Estimated by a model fitted to DFT

Si, substitutional Pd atom next to a substitutional Ga atom; ML-predicted HSE06; pair binding energy for (Ga(Si)-Pd(Si))⁺ from Ga(Si)⁻ + Pd(Si)²⁺ (positive = bound) 1.2 eV
monoclinic HfO₂ (P2₁/c), C in an interstitial position next to a Ca-on-Hf substitution; ML-HSE06; pair binding energy for (Ca(Hf)-Cᵢ)²⁻ from Ca(Hf)²⁻ + Cᵢ⁰ (positive = bound) 0.65 eV
theta-Al2O3 (C2/m), Ge on Al's site next to In on Al's site; ML-estimated HSE06; pair binding energy for (Ge(Al)-In(Al))⁺ from Ge(Al)⁺ + In(Al)⁰ (positive = bound) 0.01 eV